## a-Si0.12As0.05Te0.62Se0.1S0.11
ML-r²SCAN+D3 results
remark: a learned potential made the glass
estimated gap without tail states: 1.15 eV

## Sc2Fe3Si5 [Ibam]
ML-r²SCAN results
plasma frequency: 1.54 eV

## clinobarylite (BaBe2Si2O7), Ni dopant on a Be site (Ni_Be), in the growth that favours it most
ML-r²SCAN with HSE06 band edges results
remark: further charges may be stable
formation energy with Fermi level in mid gap: 1.05 eV

## WFeSn [F-43m]
ML-HSEsol results
estimated band gap: 0.76 eV

## LaMgAgP2 [No. 156]
ML-r²SCAN results
remark: without LO-TO splitting
highest zone-center phonon: 325 cm⁻¹

## film of cubic FeNi3 (110) on pyrochlore Gd2Sn2O7 (110)
ML-r²SCAN+rVV10 results
remark: this method failed a lab check
work of separation: 1.66 J/m²

## hcp Os, isolated Nb solute atom
ML-r²SCAN results
heat of solution from its element: -0.46 eV

## AlN/MgxZn1−xO (x = 0.3125) interface, coherently strained to (0001)-oriented In0.3125Al0.6875N
ML-HSE06 + SOC results
remark: this method failed a lab check
hole barrier from the first layer into the second: -0.22 eV